Read every value below as a machine-learned estimate of what the stated method would give, not as a calculation or measurement. Some random noise has been added.

The ML-predicted HSE06 prediction for the sequential binding energy (energy with which the preformed neutral cluster holds one further neutral interstitial) of a vacant site bordered by one Se in substitutional positions in Ge after capturing the vanadium interstitial is 3.11 eV.
Entry for the 1NN complex of Be at a site normally held by Si with one Cu atom in place of a host Si atom in SiGe, ordered as zinc blende (the real alloy is random): ML-predicted HSE06 binding energy (energy released when two neutral defects form a neutral pair) = 0.21 eV.
ML-predicted HSE06 puts the binding energy for In at a site normally held by Ge paired with vanadium on a host lattice site at nearest-neighbour distance in Ge (remark: all defects neutral) at about 0.74 eV.
Within ML-predicted HSE06, the interstitial-to-cluster binding energy for an extra Pt atom between lattice sites bound to a vacancy with two Mg on neighbouring lattice sites in Ge (Fd-3m) (remark: all defects neutral) comes to 2.16 eV.
